Source of all values: a machine-learned model estimating the named method's output, not calculations or measurements. Some random noise has been added.

The stepwise interstitial binding energy obtained with ML-HSE for the defect in Ge made by adding the ruthenium interstitial to a vacant site bordered by four Ga in substitutional positions (remark: all defects neutral) is 2.95 eV.
When the Ti_i defect held at the Sn4V cluster in diamond-cubic Ge (Fd-3m) (remark: all defects neutral) is treated with ML-HSE, the stepwise interstitial binding energy is 1.88 eV.
Density functional theory with ML-HSE puts the binding energy (positive if they attract) (between neutral defects) for a magnesium substitutional adjacent to a barium substitutional in diamond-cubic Ge (#227) at 2.4 eV.
With exchange and correlation described by ML-r²SCAN, the best-site segregation energy (interface minus semiconductor interior) for a single copper interstitial at the boundary between Ge(001) and a film of Er5Si3 (remark: an idealized interface) is -2.0 eV.
With the ML-HSE functional, the binding energy (positive if they attract) (between neutral defects) for interstitial Li next to interstitial vanadium in rutile TiO2 (P42/mnm) works out to 0.4 eV.
This section concerns a single magnesium atom replacing Si where Ti5Sn3 meets Si(111) (remark: an idealized interface), whose bulk-to-interface transfer energy (dopant energy at the best interface site minus that in the semiconductor) in ML-r²SCAN is -2.67 eV.
ML-HSE puts the binding energy E_b for neutral defects (energy cost of separating the pair) for a S_{Si}-C_{i} pair in elemental silicon-I at 2.0 eV.
Note that the ML-r²SCAN interfacial dopant segregation energy for ZrGe on Si(001) with a single hafnium interstitial at the interface (remark: an idealized interface) is about -3.6 eV.
